Estimates, from a fitted model

For each compound: ML-estimated band gap [eV]; ML-estimated enthalpy of formation [eV/atom]
FeB$_{3.3}$O$_{0.7}$ is 1.34, -0.59
ordered CdTe$_{0.75}$S$_{0.25}$ is 1.47, -0.56
NaMgP$_{0.9}$V$_{0.1}$O$_{4}$ (space group Pnma) is 4.45, -2.78
V$_{2}$Cu$_{2}$NiO$_{8}$ is 1.91, -1.77
EuHgGeTe$_{4}$ is 1.18, -0.66
FeSbTe$_{2}$O is 0.55, -0.54
KSmTe$_{2}$ is 2.19, -1.60
Ag$_{2}$FeSe$_{4}$Sn is 1.02, -0.31
Pr2.7La0.3Sn2S8Br is 1.87, -1.60
Tb$_{0.99}$La$_{0.01}$Br$_{3}$ is 4.60, -2.20
KGa$_{0.06}$In$_{4.94}$S$_{8}$ is 2.22, -0.87
LuOF (lutetium oxyfluoride) is 7.20, -4.18
Cd$_{3}$Ga$_{6}$Bi$_{2}$Te$_{2}$S$_{13}$ is 2.13, -0.72
O$_{0.04}$Te$_{0.96}$Se$_{3}$ is 1.40, -0.01
Eu$_{2}$S$_{3}$ is 1.69, -2.18
B$_{6}$CaF$_{2}$O$_{24}$Si$_{3}$Yb$_{6}$ is 4.13, -3.35